# Neural-network predictions for known or invented materials

## La4Sb2N2F in I4/mmm, #139
ML-r2SCAN+rVV10 results
ρ0 × λ: 43.9 ×10⁻¹⁶ Ω m²

## Bi2OTe2 in P4/nmm, #129, (001) slab
ML-r2SCAN+rVV10 results
predicted surface gap: 0.49 eV

## indium chromium sulfide InCrS3 in Cmc21, #36
ML-r2SCAN+rVV10 results
∂Eg/∂p: -67 meV/GPa

## Al8Cu8Sn3Te4Se9 in C2/m, As on Se's site
ML-r2SCAN, against HSE06's band edges results
deepest defect level measured from the nearest band edge: 0.254 eV

## HfH7N3O4Se in P21/c, #14
ML-HSE06 results
predicted minimum vertical gap between the valence and conduction bands: 5.84 eV

## Be2Ge2N3P in C2, #5
ML-r2SCAN shifted to the HSE06 gap results
n(0): 2.41

## scandium titanium silicide ScTi2Si2 in P4/mbm, #127
ML-r2SCAN results
CIE 1976 lightness: 75.6

## Sc2TiAsO4 in P2/m, #10
ML-r2SCAN results
imaginary dielectric function ε2 (interband only) at 1.5 eV: 2.22

## La15Lu3Bi2Pt4Se21 in R-3m, #166
ML-r2SCAN results
ρλ along the worst axis: 197 ×10⁻¹⁶ Ω m²

## CaIr2Ga in I41/amd
ML-r2SCAN results
E_form (SOC): -0.53 eV atom⁻¹

## strontium platinum germanide SrPt3Ge in Cmcm, #63
ML-r2SCAN results
Poisson's ratio ν: 0.351

## Y2MoIr3Rh2 intermetallic in P4/mmm, #123
ML-r2SCAN results
Young's modulus of elasticity: 231 GPa